Estimated by a model fitted to DFT

compound	system	functional	pair binding energy (isolated defects minus complex) for neutral defects [eV]
m-HfO2	Ca-Mn pair (Ca_Hf–Mn_i)	ML-predicted hybrid DFT (HSE06)	5.23